Formula  Space group  System  Method  Hybrid-DFT (HSE06) adsorption energy for *H [eV]
MgSi₂Al₅  Immm  (001) face  an ML model of the study of adsorption in HSE06 (starting from r2SCAN's structures)  -0.1